{"formula": "La3Sn7 deposited on 3C-SiC(001)", "xc": "ML-r2SCAN with HSE06 band edges", "remark": "this method failed a lab check", "electron barrier [eV]": 0.40}
{"formula": "MoNi3 deposited on Si(110), with In segregation", "xc": "ML-r2SCAN with HSE06 band edges", "remark": "this method failed a lab check", "electron barrier [eV]": 0.55}
{"formula": "RhSn deposited on AlGaN2(0001)", "xc": "ML-r2SCAN with HSE06 band edges", "remark": "this method failed a lab check", "electron barrier [eV]": 1.57}
{"formula": "Ba deposited on InGaP2(001)", "xc": "ML-r2SCAN with HSE06 band edges", "remark": "this method failed a lab check", "electron barrier [eV]": 0.67}
{"formula": "VIr deposited on Ge(111)", "xc": "ML-r2SCAN with HSE06 band edges", "remark": "this method failed a lab check", "electron barrier [eV]": 0.61}
{"formula": "MoRh3 deposited on α-Ga2O3(0001)", "xc": "ML-r2SCAN with HSE06 band edges", "remark": "this method failed a lab check", "electron barrier [eV]": 1.24}
{"formula": "ZrRu2 deposited on InGaAs2(001)", "xc": "ML-r2SCAN with HSE06 band edges", "remark": "this method failed a lab check", "electron barrier [eV]": -0.12}
{"formula": "VAu2 on F-terminated diamond(110)", "xc": "ML-r2SCAN with HSE06 band edges", "remark": "this method failed a lab check", "electron barrier [eV]": 0.97}